Estimates, from a fitted model

Columns: ML-estimated elastic constant C12 [GPa]; ML-estimated Youngs modulus [gigapascals]; ML-estimated atomic volume [Å³]
Mn$_{0.9966}$Te$_{0.6}$O$_{0.4}$ | 43.6 54 20.7
Ho2Zr2O7 | 104 230 13.05